crystal  symmetry  case  functional  remark  result
SrO<sub>2</sub> (strontium peroxide)  C2  (110) face, from the bulk band edges  ML-r2SCAN  -  ionization potential (IP) 4.48 eV
mercury aluminum selenide HgAl<sub>2</sub>Se<sub>4</sub>  I-4  selenium-on-aluminum antisite  ML-r2SCAN+rVV10 with HSE06 band edges  further charges may be stable  (+1/0) defect level above the top of the valence band 1.15 eV